Surrogate-model predictions

formula & case & theory & result \\
\hline
monoclinic HfO2 & Nb replacing a Hf atom beside substitutional Mn on the Hf sublattice & ML-estimated HSE06 & binding energy associated with Mn_Hf(-1) + Nb_Hf(+1) → Mn_Hf–Nb_Hf(0) 0.4 eV \\
β-Ga2O3 & Si_Ga-Mn_i pair & estimated HSE06 & binding energy evaluated at mid-gap -0.79 eV \\